Estimates, from a fitted model

Columns: ML-estimated Debye temperature [kelvins]; ML-estimated thermal conductivity [W m⁻¹ K⁻¹]; ML-estimated compression modulus [GPa]
SiGdIr 283 5.7 144
CaTlAg₄ 185 38.3 67
AuS2I 138 1.47 26.8
LaSn₂Ru₃ 295 4.13 137
TaPtS5 228 7.5 37.7
Si₃Be₆Bi₂Pb₃O₂₁ 416 2.11 104
CoGeRuCl 281 5.5 90
YPd₂Ge (Fm3̄m, no. 225) 212 8.9 119
PrSiP3 352 2.28 72
Cs2FeAl3 170 3.24 20.7
V₀.₈₄Nb₀.₁₆ 344 21.4 161
CsNbO(AsO4)Cl 264 1.77 29.1
Ba₃V₂MgO₉ 404 2.42 90
GdInMo 237 10.9 86
Cs₀.₉₇Rb₁.₀₃ 46.5 25.2 2.21
V0.04Nb0.96 (Im-3m) 271 37.9 172
Ce3CaGe2 220 1.61 48.7
EuZn₂Bi₂ 168 2.30 40.3
PrSi₂Rh₃ 434 24.4 173
NdFe₆Ge₆ 435 3.22 145
Ge₆Pd₇P₄ 300 14.0 131
BaCoFeAs2 294 2.47 66
CaGe₂As₂ 303 3.30 59
ErMnGe₂ 295 4.89 94
Hf₀.₁₅Sb₀.₈₄Cr₁.₉₁Co₀.₁ 346 2.56 109
SInCu₂ 241 24.8 77
ScPd₂Yb 211 34.5 102
RbNi₂Te₂ 154 5.4 31.4
BaLa₂Tc₃Te₁₀ 186 0.69 45.4
Nd₂Pt₂W 184 10.8 119
BaEu₂Fe₂Si₃ 251 2.63 51
LiCaBS₃ 355 2.26 41.9